None of the values below was calculated or measured; each is a machine-learned estimate of what the named method would yield. Some random noise has been added.

Property: neutral-pair binding energy; system: Si at a site normally held by O and B occupying one Be site in adjacent positions in the BeO lattice; ML-HSE06 value: 4.57 eV.
Method: ML-HSE06; property: neutral-pair binding energy; structure: the S-on-O substitution and a single Li interstitial on neighbouring sites in MgO (Fm-3m); value: 0.69 eV.
Question: For a pair of adjacent defects in monolayer MoS2 comprising Se at a site normally held by S and an extra Li atom on the monolayer, what is the binding energy (drop in energy from two distant neutral defects to one neutral pair) in ML-HSE06? Answer: 0.5 eV.
Evaluating the neutral-state binding energy for the Li_i defect adjacent to Fe at a site normally held by Si in α-quartz SiO2 with ML-HSE06 gives 6.0 eV.
The short answer is that the ML-HSE06 binding energy (drop in energy from two distant neutral defects to one neutral pair) for the first-neighbour pair formed by As on the Mo sublattice and Sn at a site normally held by Mo in monolayer MoS2 is about 1.0 eV.
As for substitutional Al on the N site and interstitial Ti side by side in orthorhombic Si2N2O, the pair dissociation energy (energy needed to split the neutral pair into isolated neutral defects) with ML-HSE06 comes out at about 3.27 eV.
The entry for the nearest-neighbour pair of the Na interstitial and the Au_i defect in rock-salt MgO records the ML-HSE06 binding energy (cost of moving the two defects far apart, all species neutral) as about 5.06 eV.
For an adsorbed H atom directly beside one Zr atom adsorbed on the sheet in monolayer MoSe2, the ML-HSE06 binding energy (separated minus paired, all defects neutral) is 1.3 eV.
The pair binding strength (energy by which the neutral pair lies below its separate neutral constituents) obtained with ML-HSE06 for the nearest-neighbour pair of a single Zn interstitial and Cl occupying one Se site in bulk 2H-WSe2 is 0.7 eV.
At the ML-HSE06 level, the pair stabilization energy (energy saved by combining two neutral defects into a neutral complex) for a vacant O site and the Si-on-Sn substitution side by side in rutile SnO2 is 0.81 eV.
Density functional theory with ML-HSE06 puts the binding energy (separated minus paired, all defects neutral) for the 1NN complex of a single Na interstitial with the Ge-on-Cu substitution in cuprite Cu2O at about 0.9 eV.
For one Br atom in place of a host Te atom and an interstitial Ni atom on neighbouring sites in zinc-blende CdTe, the defect-pair binding energy (all species neutral, positive for attraction) at the ML-HSE06 level of theory is 0.62 eV.
The ML-HSE06 prediction for the neutral-state binding energy of La2O3 with Cr substituting for La sitting right next to a single Mo interstitial is about 3.5 eV.
Modelling P substituting for Cu in the first coordination shell of Re substituting for Cu in Cu2O (Pn-3m) with ML-HSE06, one finds that the neutral binding energy (referenced to the two isolated neutral defects, positive if pairing is favoured) is 2.6 eV.
